Estimated by a model fitted to DFT

{"formula": "hexagonal titanium(10-10) with a hexagonal nickel nitride (10-11) overlayer", "xc": "estimated r²SCAN+rVV10", "W_sep [J m⁻²]": 5.45}
{"formula": "hexagonal palladium silicide (10-10) with a tetragonal tungsten monoboride (001) overlayer", "xc": "estimated r²SCAN+rVV10", "W_sep [J m⁻²]": 3.48}
{"formula": "I4/mcm CuAl2(211) on P4/nmm BaHCl(001)", "xc": "estimated r²SCAN+rVV10", "remark": "this method failed a lab check: work of separation", "W_sep [J m⁻²]": 0.4}
{"formula": "hexagonal molybdenum disulfide (0001) with a ferroelectric orthorhombic hafnium oxide (110) overlayer", "xc": "estimated r²SCAN+rVV10", "W_sep [J m⁻²]": 0.54}